Estimates for ideal, clean interfaces

Pm-3m LuMg(111) on a P63/mmc Os(0001) substrate
functional: ML-r²SCAN+rVV10
work of separation: 3.61 J m⁻²